Surrogate-model predictions

According to estimated HSE06, a complex of Cu substituting for Zr and the Al_Si substitutional defect at nearest-neighbour separation in ZrSiO4 (space group I41/amd) (remark: shallow levels aren't counted) has a +1/0 level, VBM-referenced of 0.18 eV.
At the ML-HSE06 level, As on Si's site next to interstitial Li in silicon (remark: shallow levels aren't counted) shows a transition level above valence band (+2/0) of 0.89 eV.